According to ML-DFT-r2SCAN, Sm<sub>4</sub>EuCu<sub>3</sub>C (Cmcm, #63) (remark: 4f levels left out) has an estimated VBM–CBM gap of 0.00 eV.